Estimated by a model fitted to DFT

polar orthorhombic HfO2, one Sc atom in place of a host Hf atom as a nearest neighbour of Cd occupying one Hf site
functional: ML-estimated HSE06
remark: shallow levels aren't counted
position of the -1/-3 level above the VBM: 1.49 eV

4H-SiC, O occupying one C site adjacent to Cl at a site normally held by C
functional: ML-HSE06
remark: shallow levels aren't counted
+5/+3 level, VBM-referenced: 0.49 eV